Machine-learning estimates for known or invented materials (not simulated directly)

ML-DFT (r2SCAN) run on Mg-Ir-Ru compound Mg2IrRu [P63/mmc, no. 194] finished: elastic constant (C12) = 132 GPa
ML-DFT (r2SCAN) run on Sn3GeO8 [C2/c], neutral Sn vacancy, Sn-rich finished: change of net moment = 0.01 μB
ML-r2SCAN shifted to the HSE06 gap + SOC run on Hg6ZnS4I6 [I-4m2, no. 119] finished: birefringence at long wavelengths = 0.049
ML-DFT (r2SCAN) run on BeAl2Ge3O10 [P-1] finished: magnetic moment = 0.000 μB per atom
ML-DFT (r2SCAN) run on BaInPd2Ge2 [Fmm2] finished: interband ε2 (2 eV) = 13.5
ML-r2SCAN+rVV10 with HSE06 band edges run on film of monoclinic CaGa4O7(100) on rock-salt lithium fluoride (100) finished: conduction offset (film less substrate) = -4.29 eV
ML-DFT (r2SCAN) run on Rh-Al compound RhAl5 [I4/mcm, no. 140] finished: interband ε2 (5 eV) = 8.8
ML-r2SCAN+rVV10 run on C4H16Br6N2Sn [Pnnm] finished: hole mass (along c) = 1.43 m_e
ML-r2SCAN+rVV10 run on As–Te–S glass (14 at.% As, 57 at.% Te and 29 at.% S) (remark: a learned potential made the glass) finished: mean coordination = 2.2
ML-DFT (r2SCAN) run on Ca3Sr4Na2RaSi2O18 [P21/c, no. 14] finished: estimated gap slope with log volume = -3.01 eV
ML-r2SCAN+rVV10 and r2SCAN run on Zn3TeSeSO4 [P21, no. 4] finished: largest longitudinal e = 0.40 C/m²
ML-r2SCAN+rVV10 run on I41/amd Sn(100) on F-43m GaP(110) finished: shortest distance across = 2.62 Å
ML-DFT (r2SCAN) run on ZrOFe2 [P4/mmm, no. 123] finished: interband ε2 (1.5 eV) = 22.2
ML-DFT (r2SCAN) run on yttrium cobalt silicide YCo2Si4 [Pnma, no. 62] finished: resistivity times mean free path along best axis = 13.8 ×10⁻¹⁶ Ω m²
ML-DFT (r2SCAN) run on hafnium copper phosphide Hf4CuP [P4/mcc, no. 124] finished: lowest plasma frequency = 2.61 eV
ML-r2SCAN+rVV10 run on GaSiTe3 [P-31m, no. 162] finished: vibrational free energy (100 K) = 19.3 meV/atom
ML-r2SCAN with HSE06 band edges run on shandite-type SnInCo3S2, Ru_S (remark: further charges may be stable) finished: transition level below conduction band (0/-1) = 0.43 eV
ML-r2SCAN+rVV10 shifted to the HSE06 gap run on cesium aluminum sulfide Cs3AlS3 [C2/m, no. 12] finished: onset of direct absorption at 10 per μm = 4.72 eV
ML-r2SCAN+U run on zirconium vanadium oxide ZrV2O6 [P21/c, no. 14] finished: hole mass (along c) = 4.6 m_e
ML-DFT (r2SCAN) run on barium phosphide Ba2P3 [Pnna, no. 52] finished: reflectance (650 nm) = 28.2 %
ML-DFT (r2SCAN) run on SiTeS4 (011) [P-1, no. 2] finished: estimated gap at face = 1.73 eV
ML-DFT (r2SCAN) run on Ca3Au3Si [C2/m] finished: states at Fermi level = 0.451 per eV per atom
ML-DFT (r2SCAN) run on Tb6Ga3Se2S [C2/m] finished: absorption of a small sphere in water (700 to 1350 nm) = 7.92 μm²/μm³
ML-r2SCAN+rVV10 run on chromium selenide CrSe5 [P-1, no. 2] finished: lead of parallel spins over the best other order = -28 meV per magnetic atom
ML-r2SCAN+rVV10 run on Tl6Ta2Sr4Se9S3 [P4/mmm, no. 123] finished: cohesive energy with spin-orbit coupling = 3.95 eV/atom
ML-r2SCAN+rVV10 run on germanium carbide [P21/m, no. 11] finished: Young's modulus = 267 GPa
ML-r2SCAN + SOC run on SiAsS [Pnna] finished: conduction spin splitting coefficient α = 0.0000 eV Å
ML-DFT (r2SCAN) run on La2Ir3Al5 [Ibam] finished: Poisson ratio = 0.318
ML-r2SCAN with HSE06's shift run on SiBBaOx glass (Si:B:Ba = 88:10:2) (remark: a learned potential made the glass; this method failed a lab check) finished: refractive index at 633 nm = 1.466
ML-DFT (r2SCAN) run on Zr-Ru-Cu compound Zr4RuCu3 [P4/mmm, no. 123] finished: rms Fermi velocity = 3.65 ×10⁵ m/s
ML-DFT (r2SCAN) run on Cr-Co-Pd compound Cr2CoPd9 [P4/mmm, no. 123] finished: largest spin moment within a sphere = 3.36 μB
ML-DFT (r2SCAN) run on Sr3Al2GaSn2Ge4Pd12 [R-3m, no. 166] finished: elastic constant (C13) = 67 GPa